About these data: all values are estimated by a machine-learned model of the named method and are neither calculated nor measured. Some random noise has been added.

This section concerns the interface between Cr(110) and rock salt-type NbN(110) containing 3.1 H atoms per square nanometre (remark: this method has passed no lab check, and failed one on pairs that react), whose relaxed work of separation (cost per unit area of detaching the film, with the impurity on the more favourable face) in ML-estimated r2SCAN+rVV10 is 3.45 J/m².
Note on the first-neighbour pair formed by a single Mn interstitial and Cu on a host lattice site in silicon: neutral binding energy (referenced to the two isolated neutral defects, positive if pairing is favoured) with ML-estimated HSE06 is about 2.2 eV.
Result for Au(001)/Pd2Si(0001) (Fe2P structure) with Mg at 1.15 monolayer coverage between film and substrate (remark: not checked against measurements), ML-estimated r2SCAN level, relaxed separation work: 1.9 J/m².
For a single Ni interstitial and the Zn interstitial in adjacent positions in the Si (Fd-3m) lattice, we find the ML-estimated HSE06 binding energy (separated minus paired, all defects neutral) to be 1.0 eV.
